All results below come from a machine-learned surrogate that estimates what the named method would give; none is a calculation or measurement. Some random noise has been added.

According to ML-predicted r²SCAN, the segregation energy for P on the Ge sublattice at the boundary between Ge(001) and a film of LaIr2 (remark: an idealized interface) equals -1.5 eV.
Using ML-predicted r²SCAN, we find that the dopant segregation energy (positive if the dopant prefers the semiconductor interior to every interface site) for substitutional P on the Si site at the plane of contact between Pt2Sn3 and Si(110) (remark: an idealized interface) is -1.0 eV.
ML-predicted r²SCAN predicts the bulk-to-interface segregation energy for Mg substituting for Si at the plane of contact between YGe and Si(001) (remark: an idealized interface) to be -2.9 eV.
System: an extra Pt atom between lattice sites where VRh (relaxed from COD 1523175) meets Ge(001) (remark: an idealized interface); functional: ML-predicted r²SCAN; segregation energy: -1.32 eV.
ML-predicted r²SCAN predicts the dopant segregation energy (best interface site relative to the semiconductor interior, negative if the interface is preferred) for Zn occupying one Ge site at the interface between C49-TiSi2 and Ge(111) (remark: an idealized interface) to be -0.9 eV.
Result for interstitial Cr at the plane of contact between GdSi2 (ThSi2 type) and Si(001) (remark: an idealized interface), ML-predicted r²SCAN level, bulk-to-interface transfer energy (dopant energy at the best interface site minus that in the semiconductor): -1.97 eV.
For the dopant segregation energy for the Pt/Si(111) heterointerface hosting O at an interstitial site (remark: an idealized interface), the ML-predicted r²SCAN value is -1.4 eV.
System: the EuSi2/Ge(110) heterointerface hosting an extra Pt atom between lattice sites (remark: an idealized interface); functional: ML-predicted r²SCAN; segregation energy (minimum dopant energy over interface sites minus its energy within the semiconductor): about -4.11 eV.
The ML-predicted r²SCAN functional places the solute segregation energy (energy with the dopant at its preferred interface site less that with it in the semiconductor) for an extra Cl atom between lattice sites placed at the Ti3Sb (relaxed from COD 1531827)-on-SiGe(001) interface (remark: an idealized interface) at -3.6 eV.
We consider one Mg atom in place of a host Si atom at an interface site in the TiB2/Si(111) stack (remark: an idealized interface), for which the ML-predicted r²SCAN segregation energy (dopant energy at the best interface site minus that inside the semiconductor) is -2.92 eV.
For an interstitial Na atom where LaSi2 meets Ge(001) (remark: an idealized interface), we find the ML-predicted r²SCAN solute segregation energy (energy with the dopant at its preferred interface site less that with it in the semiconductor) to be -1.51 eV.
The ML-predicted r²SCAN result for the energy of segregation (dopant at the optimal interface site minus dopant in the semiconductor) of a single Pt interstitial at the buried interface of BaGe6-covered Si(001) (remark: an idealized interface) is -2.56 eV.
